Calculated results with some random noise added

Compound; System; Method; Remark; Result
polar orthorhombic HfO2; C_O-La_Hf complex; approximate HSE06; -; 0/-1 charge-state transition energy above the VBM 3.36 eV
α-Al2O3; nearest-neighbor pair of substitutional C on the O sublattice and substitutional C on the Al sublattice; approximate HSE06; "the host may rearrange around C_Al–C_O(+4); a level of C_Al–C_O may be missing"; +4/+3 charge-state transition energy above the VBM 1.05 eV